Approximate values from a learned model for real and hypothetical materials.

RbSeON4H (P-1) was studied in ML-r²SCAN, where its static dielectric constant ε0 equals 5.11.
LiBaAlO3 (P-1, #2) was studied in ML-r²SCAN, where its static dielectric constant ε0 equals 11.9.
Mg2Zr3O8 (P31c, #159) was studied in ML-r2SCANh, where its static dielectric constant ε0 equals 17.0.
Within ML-r²SCAN, LiZnAlP2 (I-4, #82) is found to have a static dielectric constant ε0 of 12.2.
Ca23ZrW7PoO48 (P-1, #2) was studied in ML-r2SCAN, with HSE06's ε∞, where its static dielectric constant ε0 equals 29.0.
Within ML-r2SCAN and r2SCAN+rVV10, Sr5CaTe6 (C2/m) is found to have a static dielectric constant ε0 of 10.5.
Within ML-r2SCAN+U and HSE06, Ca2BiWO6 (C2/m, #12) is found to have a static dielectric constant ε0 of 43.9.
Within ML-r2SCAN and r2SCAN+rVV10, NaGaI4 (P2_12_12_1, #19) is found to have a static dielectric constant ε0 of 6.6.